Surrogate-model predictions

We ran ML-r²SCAN+rVV10 on Be (0001) deposited on α-cristobalite-type SiO2 (111) (remark: this method failed a lab check: a work of adhesion's change between two substrates) and found that its work of interfacial separation per unit area is 0.5 J/m².